Estimates from a network trained on simulations for real and hypothetical materials (not simulated directly)

1. ZrC on ZnO(000-1): ML-r2SCAN interfacial energy per unit area (γ_int) -3.47 J/m^2
2. RhSn on AlGaSb2(001): ML-r2SCAN interfacial energy per unit area (γ_int) 0.48 J/m^2